Values estimated by a neural network for materials that may not exist (not simulated directly)

According to ML-r²SCAN, ThNi$_{3}$Si$_{2}$ (No. 12) has an imaginary dielectric function ε$_{2}$ (interband only) at 0.5 eV of 83.

At the ML-r²SCAN level, RhAu$_{6}$Zn$_{5}$ (No. 65) shows an imaginary dielectric function ε$_{2}$ (interband only) at 0.5 eV of 108.